Neural-network predictions

Ba3LaInO6 (space group R-3c), (11-20) surface, from the bulk band edges by ML-HSE06 → ionization potential 4.36 eV